Estimates for ideal, clean interfaces

Compound & Method & Interfacial work of separation [J/m2] \\
\hline
rhombohedral Ti₅Al₂C₃(0001) on top of cubic MgAu(111) & surrogate r2SCAN+rVV10 & 3.11 \\
cubic LaSb(100) on top of cubic RhSi(100) & surrogate r2SCAN+rVV10 & 2.09 \\